Estimated by a model fitted to DFT

Crystal  Method  Remark  Work of separation [J/m²]
Li(110) on SiC(11−20) (4H structure)  ML-estimated r2SCAN+rVV10  this method failed its lab check  2.43
Ca(001) on N-ended Ta2N(0001) (ε-Fe2N structure)  ML-estimated r2SCAN+rVV10  this method has passed no lab check, and failed one on pairs that react  2.48
Cu3NbSe4(110) [P-43m]/HfSiO4(101) [I41/amd] interface  ML-estimated r2SCAN+rVV10  -  0.7
Li(110) in contact with TaSi2(0001) (C40 structure)  ML-estimated r2SCAN+rVV10  this method has passed no lab check, and failed one on pairs that react  2.12
Cu3NbS4(100) [P-43m]/SrSb2O6(10-12) [P-31m] interface  ML-estimated r2SCAN+rVV10  -  0.94
MgB2(0001) [P6/mmm]/CaWO4(001) [I41/a] interface  ML-estimated r2SCAN+rVV10  this method failed a lab check: work of separation  0.69
TaB(010) [Cmcm]/TiNb3O6(10-11) [R-3] interface  ML-estimated r2SCAN+rVV10  this method failed a lab check: work of separation  2.38
RuS2(100) [Pa-3]/SrO(100) [Fm-3m] interface  ML-estimated r2SCAN+rVV10  -  0.62
YbSi2(11-20) [P6/mmm]/Nb(100) [Im-3m] interface  ML-estimated r2SCAN+rVV10  -  3.72
NiSi(001) [Pnma]/TaS3(10-1) [P21/m] interface  ML-estimated r2SCAN+rVV10  -  1.15
Fm-3m YH2(110) on P63/mmc Li3P(0001)  ML-estimated r2SCAN+rVV10  this method failed a lab check: work of separation  1.37
AgI(110) [F-43m]/BAs(110) [F-43m] interface  ML-estimated r2SCAN+rVV10  -  0.58